The ML-estimated transverse sound velocity of N1.5P0.5O5 is on the order of 2.19 km s⁻¹.